Learned estimates of DFT results for materials that may not exist

BaGeO₃(001) on top of CsPbF₃(100)
functional: ML-r²SCAN+rVV10
remark: this method failed a lab check
work of separation: 0.6 J/m²

YPt₂(110) on top of Ta₃AlC₂(0001), coincidence cell 2
functional: ML-r²SCAN+rVV10
remark: this method failed a lab check
work of separation: 4.3 J/m²

Fddd RuAl2(101) on Fm-3m CaTe(100)
functional: ML-r²SCAN+rVV10
remark: this method failed a lab check
work of separation: 1.0 J/m²

I4/m Ti5Te4(110) on Fm-3m ZrO2(110)
functional: ML-r²SCAN+rVV10
remark: this method failed a lab check
work of separation: 1.1 J/m²

Y₃Al₅O₁₂(110) on top of La₂Zr₂O₇(110)
functional: ML-r²SCAN+rVV10
remark: this method failed a lab check
work of separation: 1.9 J/m²

I41/amd TaBO4(110) on Fd-3m MgAl2O4(110)
functional: ML-r²SCAN+rVV10
remark: this method failed a lab check
work of separation: 2.2 J/m²

R-3m SrSn2As2(0001) on P2/c ZnWO4(010)
functional: ML-r²SCAN+rVV10
remark: this method failed a lab check
work of separation: 0.4 J/m²

RbSmSe₂(0001) on top of ZrB₂(112̄0)
functional: ML-r²SCAN+rVV10
remark: this method failed a lab check
work of separation: 0.4 J/m²

AgCl(110) on top of SiB₃(110), coincidence cell 2
functional: ML-r²SCAN+rVV10
remark: this method failed a lab check
work of separation: 1.8 J/m²

Ni₂In₃(0001) on top of hexagonal CdSe(101̄0)
functional: ML-r²SCAN+rVV10
remark: this method failed a lab check
work of separation: 0.9 J/m²

P63/mmc Re(0001) on Fd-3m Ge(110)
functional: ML-r²SCAN+rVV10
remark: this method failed a lab check
work of separation: 3.2 J/m²

K₂S(110) on top of Cu₂MgSiSe₄(010)
functional: ML-r²SCAN+rVV10
remark: this method failed a lab check
work of separation: 0.6 J/m²

Nb₃Ge(110) on top of KErS₂(101̄4)
functional: ML-r²SCAN+rVV10
remark: this method failed a lab check
work of separation: 1.5 J/m²

CoSi₂(110) on top of YCuS₂(001)
functional: ML-r²SCAN+rVV10
remark: this method failed a lab check
work of separation: 1.0 J/m²

ErSb(100) on top of Sb₂Te₂Se(0001)
functional: ML-r²SCAN+rVV10
remark: this method failed a lab check
work of separation: 0.4 J/m²

PdCu₃(100) on top of LiZnN(100), coincidence cell 3
functional: ML-r²SCAN+rVV10
remark: this method failed a lab check
work of separation: 2.3 J/m²